Machine-learning estimates, not calculations

| Crystal | Method | Remark | Separation work [J m⁻²] |
|---|---|---|---|
| body-centered cubic W(110) grown on Rb2Te(110) | surrogate r2SCAN+rVV10 | this method failed a lab check: work of separation | 0.95 |
| Ti2O3(01-12) grown on Ti2N(110) | surrogate r2SCAN+rVV10 | - | 2.82 |